Estimates for ideal, clean interfaces

Compound; Functional; Remark; Work of separation [J/m²]
cubic LaRu2(111)/cubic Co2MnGa(100) interface; ML-estimated r²SCAN+rVV10; -; 3.31
trigonal zirconium diselenide (0001)/rhombohedral bismuth telluride (0001) interface; ML-estimated r²SCAN+rVV10; -; 0.24
Cu3Au(111)/aluminum nitride (10−10); ML-estimated r²SCAN+rVV10; this method failed its lab check; 2
I-42d SiO2(101) on R-3 ZnGeO3(0001); ML-estimated r²SCAN+rVV10; -; 0.87
tetragonal indium(101)/tantalum nitride (10-11) [P-62m] interface; ML-estimated r²SCAN+rVV10; -; 1.69
P4/nmm PrOI(001) on F-43m BeSe(100); ML-estimated r²SCAN+rVV10; -; 0.2
cubic vanadium(100)/hexagonal niobium diboride (10-11) interface; ML-estimated r²SCAN+rVV10; -; 4.42
cubic triiron silicide (100)/tetragonal diplatinum silicide (100) interface; ML-estimated r²SCAN+rVV10; -; 3.9